Estimates for ideal, clean interfaces

When the Ce(001)/TiO2(101) (rutile structure) interface is calculated with ML-estimated r2SCAN+rVV10 (remark: this method failed a lab check: a work of adhesion's change between two substrates), the ideal work of separation is 2.5 J m⁻².